ML estimates

[ML-r²SCAN+rVV10] amorphous Hf47Zr39Sc14 oxide (remark: a learned potential made the glass): E_form = -3.72 eV per atom
[ML-r²SCAN+rVV10] ε-ZnO₂H₂ (001)/cubic InSb (100) interface (remark: this method failed a lab check): work of separation = 0.95 J/m2
[ML-r2SCAN meta-GGA] rhombohedral HfZnN₂ in #166: formation energy = -1.08 eV per atom
[ML-r²SCAN and r²SCAN+rVV10] monoclinic MnBaSi₂S₆ in #15: static εr = 11.1
[ML-r2SCAN meta-GGA] orthorhombic Ni₄ZrScLa₂ in #25: shear modulus = 22.5 GPa
[ML-r²SCAN with HSE06 band edges] interface between MoIr and CdS (101̄0) (remark: this method failed a lab check): n-type Schottky barrier = 0.15 eV
[ML-r2SCAN meta-GGA] monoclinic Pt₂₇Pd₄SnIn₆Nb₂ in #8: predicted energy gap = 0.00 eV
[ML-HSE06 hybrid DFT] trigonal SnTl₂As₂P₆ in #147: electronic contribution to the dielectric constant = 11.2
[ML-r2SCAN meta-GGA] orthorhombic SeO₃ in #52: electronic contribution to the dielectric constant = 3.17
[ML-r2SCAN meta-GGA] monoclinic SrNaBP₂O₈ in #5: electronic contribution to the dielectric constant = 2.51
[ML-r²SCAN+rVV10] L12 ScRh₃ (111)/face-centered cubic Pt (100) interface, fit 3 (remark: this method failed a lab check): work of separation = 5.07 J/m2
[ML-HSE06 hybrid DFT] trigonal Rb₂AsO₃F in #150: predicted energy gap = 5.61 eV
[ML-r²SCAN+rVV10 with HSE06 band edges] Y (0001)/rock salt-structured NaF (110) interface: n-type Schottky barrier = 1.38 eV
[ML-r²SCAN+rVV10] amorphous Si51Sr28B21 oxide (remark: a learned potential made the glass): E_form = -3.01 eV per atom
[ML-r2SCAN meta-GGA] Fe3Ba2Si in P-3m1, (11-20) surface: work function = 2.38 eV
[ML-r²SCAN+U and HSE06] orthorhombic AlSnO₉P₂ in #36: electronic contribution to the dielectric constant = 2.57
[ML-r²SCAN+rVV10] cubic MgTe₂ (100)/cubic Si (100) interface, fit 2 (remark: this method failed a lab check): work of separation = 1.16 J/m2
[an ML model of a dielectric-dependent hybrid with spin–orbit coupling] NaSbO₃/CaHf₀.₂₅Sn₀.₇₅O₃ interface, strained to Ba₀.₅Ca₀.₅SnO₃ (001) (remark: this method failed a lab check): CBO (second layer relative to the first layer) = 2.46 eV
[ML-r²SCAN+U] triclinic Bi₂V₃P₆O₂₄ in #1: hole mass = 17.3 mₑ
[ML-r2SCAN meta-GGA] triclinic RhCa₁₆Si₇O₃₂ in #1: ion-clamped dielectric constant (r²SCAN) = 3.28
[ML-r²SCAN+rVV10] P-3m1 Ba5Ta4O15(0001) on P3121 BaZnO2(10-12), fit 2 (remark: this method failed a lab check): work of separation = 1.26 J/m2
[ML-r²SCAN+rVV10] layered hexagonal MgMoN₂ (0001)/cubic MgSe₂ (100) interface (remark: this method failed a lab check): work of separation = 1.61 J/m2
[ML-r2SCAN meta-GGA] WMoS8 in P-1: electronic contribution to the dielectric constant = 7.05
[ML-r2SCAN meta-GGA] orthorhombic PbP₂O₆ in #40 (remark: without LO-TO splitting): highest phonon wavenumber at q = 0 (without LO–TO splitting) = 1249 cm-1
[ML-HSE06 hybrid DFT] monoclinic ordered In₀.₂₅Al₀.₇₅N in #6, Al interstitial (Alᵢ) (remark: further charges may be stable): E(0/-) - E_VBM = 3.69 eV
[ML-r²SCAN+rVV10 with HSE06 band edges] Fm-3m Au(110) on Cmc21 Ag2GeS3(110) (remark: this method failed a lab check): n-type Schottky barrier = 0.74 eV
[ML-r2SCAN meta-GGA] orthorhombic SrSbO₂Cl(010) surface in #63, from the bulk band edges: E_vac − E_VBM = 6.10 eV
[ML-r²SCAN+rVV10 with HSE06 band edges] P6/mmm TaB2(0001) on P21/c Ba2TiO4(10-1) (remark: this method failed a lab check): n-type Schottky barrier = 1.73 eV
[ML-r²SCAN+rVV10] monoclinic Al₂Ca₃Se₆ in #15 (remark: without LO-TO splitting): highest phonon wavenumber at q = 0 (without LO–TO splitting) = 435 cm-1
[ML-HSE06 hybrid DFT] triclinic Ti₁₂Na₂O₂₅ in #1 (remark: without LO-TO splitting): highest phonon wavenumber at q = 0 (without LO–TO splitting) = 961 cm-1
[ML-r²SCAN with HSE06's shift] a-Ti₃₁Nb₂₅Se₄₄ (remark: a learned potential made the glass; this method failed a lab check): predicted band gap energy by the Tauc method = 2.37 eV
[ML-r2SCAN meta-GGA] largely disordered Tc₃Zr gate electrode on a-ZrO₂ (remark: a learned potential made the glass): unrelaxed work of separation = 3.77 J/m2